Surrogate-model predictions

At the ML-predicted r²SCAN+rVV10 level, Cmce P(010) with a Pnnm CuSe₂(101) overlayer (remark: this method failed a lab check: work of separation) shows a work of separation of 0.3 J m-2.

At the ML-predicted r²SCAN+rVV10 level, Fm-3m PbS(100) with a P4/nmm NdOCl(001) overlayer shows a work of separation of 0.53 J m-2.